Compound & Symmetry & Functional & Result \\
\hline
LiCuAsO$_4$ & P6$_3$, hexagonal & ML-r2SCANh & high-frequency dielectric constant 3.17 \\
Ba$_4$Te$_2$SeS & I-42d, tetragonal & ML-HSE & high-frequency dielectric constant 5.15 \\
Rb$_2$NaIn$_3$Te$_6$ & P31c, trigonal & ML-r²SCAN & high-frequency dielectric constant 7.06 \\
Mg18Ti2Nb3Pb2O30 & Cmme & ML-r2SCAN+U and HSE06 & high-frequency dielectric constant 4.06 \\
RbZn$_2$(BO$_3$)F$_2$ & R32, rhombohedral & ML-HSE & high-frequency dielectric constant 2.20 \\
Mg4InGa7Te16 & P1 & ML-HSE & high-frequency dielectric constant 7.45 \\
Ba$_3$Zr$_2$O$_7$ & Fmm2, orthorhombic & ML-r²SCAN & electronic dielectric permittivity ε$_{el}$ (r2SCAN meta-GGA) 4.20 \\
abhurite (Sn$_{21}$O$_6$(OH)$_{14}$Cl$_{16}$) & - & ML-r²SCAN & high-frequency dielectric constant 3.98 \\
Lu$_2$SeS$_2$ & R-3m, rhombohedral & ML-HSE & high-frequency dielectric constant 5.66 \\
Sr$_2$NI & R-3m, rhombohedral & ML-HSE & high-frequency dielectric constant 4.80 \\
Ho$_2$TeF$_4$ & R-3m, rhombohedral & ML-r²SCAN & high-frequency dielectric constant 4.57 \\
K$_7$Zr$_6$F$_{31}$ & R-3, rhombohedral & ML-r2SCAN0 & high-frequency dielectric constant 2.16 \\
Ba$_6$Zr$_6$Ti$_2$Te$_{13}$O$_9$ & P-1, triclinic & ML-r2SCAN and r2SCAN+rVV10 & high-frequency dielectric constant 8.7 \\
CaIrF$_6$ & Fm-3m, cubic & ML-r²SCAN & high-frequency dielectric constant 2.25 \\
CsNa$_3$Sn$_4$S$_6$ & P2$_1$, monoclinic & ML-r²SCAN & electronic dielectric permittivity ε$_{el}$ (r2SCAN meta-GGA) 5.62 \\
Cr$_2$ReO$_6$ & P4$_2$/mnm, tetragonal & ML-HSE & high-frequency dielectric constant 6.73 \\
SnTiO4 & P2/c & ML-HSE & high-frequency dielectric constant 4.75 \\
K$_4$GeO$_4$ & P-1, triclinic & ML-HSE & high-frequency dielectric constant 2.48 \\
Tl$_4$ThSe$_4$ & C2/m, monoclinic & ML-HSE & high-frequency dielectric constant 8.2 \\
RbSn$_2$Cl$_5$ & I4/mcm, tetragonal & ML-HSE & high-frequency dielectric constant 3.80 \\
C$_2$H$_{10}$Cl$_{10}$O$_2$Np$_2$ & C2/c, monoclinic & ML-r2SCAN+rVV10 and HSE06 & high-frequency dielectric constant 2.91 \\
K$_2$NbO$_2$(PO$_4$) & Pnma, orthorhombic & ML-r²SCAN & high-frequency dielectric constant 2.88 \\
KInSb$_2$S$_7$ & I4/m, tetragonal & ML-HSE & high-frequency dielectric constant 6.04 \\
HfMnBiF$_8$ & R-3m, rhombohedral & ML-HSE & high-frequency dielectric constant 2.39 \\